Surrogate-model predictions

At the ML-estimated r²SCAN+rVV10 level, the Nb3Sn(100) [Pm-3n]/CsPbBr3(100) [Pm-3m] interface (remark: this method failed a lab check: work of separation) shows a work of separation of 1.39 J/m². At the ML-estimated r²SCAN+rVV10 level, the Ti5Te4(100) [I4/m]/Cu2ZnGeS4(110) [I-42m] interface (remark: this method failed a lab check: work of separation) shows a work of separation of 0.59 J/m². At the ML-estimated r²SCAN+rVV10 level, the Pt(110) [Fm-3m]/SiO2(100) [P4_12_12] interface (remark: this method failed a lab check: work of separation) shows a work of separation of 2.38 J/m². According to ML-estimated r²SCAN+rVV10, the Cu3TaSe4(110) [P-43m]/PdS2(001) [Pbca] interface has a work of separation of 0.45 J/m². According to ML-estimated r²SCAN+rVV10, the TaSi2(0001) [P6_422]/CdAs2(100) [I4_122] interface (remark: this method failed a lab check: work of separation) has a work of separation of 1.56 J/m². At the ML-estimated r²SCAN+rVV10 level, the Co2Si(101) [Pnma]/Nb(110) [Im-3m] interface shows a work of separation of 5.23 J/m². At the ML-estimated r²SCAN+rVV10 level, the CoPt(001) [P4/mmm]/CuAlTe2(103) [I-42d] interface (remark: this method failed a lab check: work of separation) shows a work of separation of 2.47 J/m². At the ML-estimated r²SCAN+rVV10 level, the Hf(0001)/LiNbO3(11−20) (lithium niobate structure) interface (remark: this method failed a lab check: a work of adhesion's change between two substrates) shows a work of separation of 2.78 J/m². At the ML-estimated r²SCAN+rVV10 level, I4/mcm Cr5B3(112) on P63/mmc Pm(0001) shows a work of separation of 3.67 J/m². According to ML-estimated r²SCAN+rVV10, the GaN(100) [F-43m]/Li2Te(110) [Fm-3m] interface has a work of separation of 1.73 J/m². At the ML-estimated r²SCAN+rVV10 level, the Sb2Se3(100) [Pnma]/ThOS(001) [P4/nmm] interface shows a work of separation of 0.39 J/m². According to ML-estimated r²SCAN+rVV10, the TiRe(110) [Pm-3m]/Ti5Si3(10-11) [P6_3/mcm] interface has a work of separation of 4.42 J/m². According to ML-estimated r²SCAN+rVV10, the ScAl3(100) [Pm-3m]/BiCuS2(001) [Pnma] interface (remark: this method failed a lab check: work of separation) has a work of separation of 1.71 J/m². According to ML-estimated r²SCAN+rVV10, the Ba3P4(100) [Fdd2]/LiO(10-12) [P6_3/mmc] interface has a work of separation of 2 J/m². According to ML-estimated r²SCAN+rVV10, the LaNbO4(22-1) [C2/c]/Ag3AsS4(010) [Pmn2_1] interface has a work of separation of 0.74 J/m². According to ML-estimated r²SCAN+rVV10, the NdSe(100) [Fm-3m]/Ni3Se2(10-11) [R32] interface has a work of separation of 1.65 J/m². According to ML-estimated r²SCAN+rVV10, the Fe2B(001) [I4/mcm]/LaZn(100) [Pm-3m] interface has a work of separation of 3.59 J/m². According to ML-estimated r²SCAN+rVV10, the CuAu(001) [P4/mmm]/ScN(100) [Fm-3m] interface (remark: this method failed a lab check: work of separation) has a work of separation of 2.2 J/m². According to ML-estimated r²SCAN+rVV10, the PdGe(111) [Pnma]/RbDyO2(10-11) [R-3m] interface (remark: this method failed a lab check: work of separation) has a work of separation of 1.27 J/m². According to ML-estimated r²SCAN+rVV10, the ScAl3(110) [Pm-3m]/NaBr(110) [Fm-3m] interface (remark: this method failed a lab check: work of separation) has a work of separation of 0.89 J/m². At the ML-estimated r²SCAN+rVV10 level, the Mo(110)/TaN-terminated TaN(0001) (ε-TaN structure) interface (remark: this method has passed no lab check, and failed one on pairs that react) shows a work of separation of 3.81 J/m². At the ML-estimated r²SCAN+rVV10 level, the Ba2CaWO6(110) [I4/m]/KNbO3(100) [Amm2] interface shows a work of separation of 0.94 J/m². At the ML-estimated r²SCAN+rVV10 level, the TiGe2(010) [Fddd]/CsF(100) [Fm-3m] interface (remark: this method failed a lab check: work of separation) shows a work of separation of 0.29 J/m². At the ML-estimated r²SCAN+rVV10 level, the KNbO3(100) [Amm2]/PrOI(001) [P4/nmm] interface shows a work of separation of 0.22 J/m². At the ML-estimated r²SCAN+rVV10 level, Fm-3m Ni(110) on Cmcm FeAl6(001) shows a work of separation of 4.49 J/m². At the ML-estimated r²SCAN+rVV10 level, the YGe3(010) [Cmcm]/Co(111) [Fm-3m] interface shows a work of separation of 3.64 J/m². According to ML-estimated r²SCAN+rVV10, Pm-3n Nb3Pt(110) on Cmcm TlI(001) (remark: this method failed a lab check: work of separation) has a work of separation of 1.45 J/m². At the ML-estimated r²SCAN+rVV10 level, Cmce Ga(001) on Pnma Ir3Si4(100) shows a work of separation of 2.16 J/m². According to ML-estimated r²SCAN+rVV10, the ScPt3(111) [Pm-3m]/Tb(0001) [P6_3/mmc] interface has a work of separation of 4.02 J/m². According to ML-estimated r²SCAN+rVV10, Fddd InOF(101) on C2/m AlNbO4(110) has a work of separation of 1.16 J/m². At the ML-estimated r²SCAN+rVV10 level, the RuB2(110) [Pmmn]/Zr2InN(0001) [P6_3/mmc] interface shows a work of separation of 5.29 J/m². At the ML-estimated r²SCAN+rVV10 level, the PbTiO3(100) [P4mm]/ScF3(100) [Pm-3m] interface shows a work of separation of 0.71 J/m².